Estimated by a model fitted to DFT

hexagonal Hf(0001) deposited on tetragonal BaMoO₄(101)
functional: estimated r²SCAN+rVV10
remark: this method failed a lab check: work of separation
interfacial work of separation: 1.92 J/m²

tetragonal Hf₃Te₂(001) deposited on hexagonal Nb₃Se₄(101̄0)
functional: estimated r²SCAN+rVV10
interfacial work of separation: 0.75 J/m²

Os(0001) on La2O3(0001) (A-type sesquioxide structure)
functional: estimated r²SCAN+rVV10
remark: this method failed a lab check: a work of adhesion's change between two substrates
interfacial work of separation: 1.19 J/m²

Ti(0001) on MgWO4(010) (wolframite structure)
functional: estimated r²SCAN+rVV10
remark: this method failed a lab check: a work of adhesion's change between two substrates
interfacial work of separation: 3.25 J/m²

orthorhombic Ti₉Se₂(010) deposited on orthorhombic Ca₂SiO₄(100)
functional: estimated r²SCAN+rVV10
remark: this method failed a lab check: work of separation
interfacial work of separation: 1.24 J/m²

cubic Nb₃Pt(111) deposited on orthorhombic Y₃TaO₇(110)
functional: estimated r²SCAN+rVV10
remark: this method failed a lab check: work of separation
interfacial work of separation: 2.38 J/m²

Pm-3m VTc(111) on F-43m InP(110)
functional: estimated r²SCAN+rVV10
remark: this method failed a lab check: work of separation
interfacial work of separation: 2.88 J/m²

hexagonal NiAs(101̄0) deposited on triclinic In₄Sn₃O₁₂(001)
functional: estimated r²SCAN+rVV10
remark: this method failed a lab check: work of separation
interfacial work of separation: 0.9 J/m²

antifluorite K₂S(110) deposited on cubic AgBr(100)
functional: estimated r²SCAN+rVV10
interfacial work of separation: 0.78 J/m²

P63/mmc Ru(10-10) on P4mm PbTiO3(100)
functional: estimated r²SCAN+rVV10
remark: this method failed a lab check: work of separation
interfacial work of separation: 2.14 J/m²

cubic ZnS(110) deposited on monoclinic YTaO₄(001)
functional: estimated r²SCAN+rVV10
interfacial work of separation: 0.67 J/m²

HfO₂(110) (polar orthorhombic hafnia type) with an Al₃Sc(111) overlayer
functional: estimated r²SCAN+rVV10
remark: this method failed a lab check: a work of adhesion's change between two substrates
interfacial work of separation: 1.5 J/m²

P-6m2 WN(10-10) on Pm-3m CsPbCl3(100)
functional: estimated r²SCAN+rVV10
remark: this method failed a lab check: work of separation
interfacial work of separation: 0.43 J/m²

cubic Si(110) deposited on cubic FeSi(110)
functional: estimated r²SCAN+rVV10
interfacial work of separation: 3.24 J/m²

Pm-3m TiIr3(100) on P42/mnm RuO2(110)
functional: estimated r²SCAN+rVV10
interfacial work of separation: 3.89 J/m²

trigonal MgI₂(0001) deposited on rhombohedral KLaO₂(101̄4)
functional: estimated r²SCAN+rVV10
interfacial work of separation: 0.26 J/m²

Pm-3m VTc(110) on Fd-3m LaNi2(100)
functional: estimated r²SCAN+rVV10
interfacial work of separation: 3.62 J/m²

hexagonal NbN(101̄1) deposited on WC-type ZrTe(101̄1)
functional: estimated r²SCAN+rVV10
interfacial work of separation: 3.02 J/m²

Cc Cu2GeSe3(010) on I-42d CuInS2(110)
functional: estimated r²SCAN+rVV10
interfacial work of separation: 1.19 J/m²

cubic SrHg(110) deposited on orthorhombic Pt₂Ge₃(001)
functional: estimated r²SCAN+rVV10
interfacial work of separation: 1.9 J/m²

tetragonal Ta₂B(001) deposited on hexagonal Re(0001)
functional: estimated r²SCAN+rVV10
interfacial work of separation: 5.64 J/m²

D03 Fe₃Al(111) deposited on trigonal La₂O₂S(0001)
functional: estimated r²SCAN+rVV10
remark: this method failed a lab check: work of separation
interfacial work of separation: 2.4 J/m²

P-6m2 WC(11-20) on Fd-3m ZnGa2O4(111)
functional: estimated r²SCAN+rVV10
remark: this method failed a lab check: work of separation
interfacial work of separation: 3.29 J/m²

hexagonal Si₃N₄(112̄0) deposited on orthorhombic BaSiO₃(001)
functional: estimated r²SCAN+rVV10
interfacial work of separation: 2.23 J/m²

rhombohedral Sb(0001) deposited on cubic YH₂(111)
functional: estimated r²SCAN+rVV10
interfacial work of separation: 0.82 J/m²

cubic Si(110) deposited on cubic NaBr(100)
functional: estimated r²SCAN+rVV10
interfacial work of separation: 0.23 J/m²

R-3m PtCoO2(01-12) on F-43m YNiBi(110)
functional: estimated r²SCAN+rVV10
remark: this method failed a lab check: work of separation
interfacial work of separation: 2.71 J/m²

orthorhombic PbO(100) deposited on orthorhombic Ca₂Ga₂O₅(010)
functional: estimated r²SCAN+rVV10
interfacial work of separation: 0.49 J/m²

cubic HfRu(100) deposited on hexagonal Sc₅Si₃(0001)
functional: estimated r²SCAN+rVV10
interfacial work of separation: 3.98 J/m²

I4/mcm CuAl2(101) on Pm-3m YbPd(110)
functional: estimated r²SCAN+rVV10
interfacial work of separation: 2.62 J/m²

rhombohedral LaCuO₃(101̄4) deposited on tetragonal Nb₄O₅(100)
functional: estimated r²SCAN+rVV10
interfacial work of separation: 4.87 J/m²

cubic InP(110) deposited on rock-salt LiI(110)
functional: estimated r²SCAN+rVV10
interfacial work of separation: 0.66 J/m²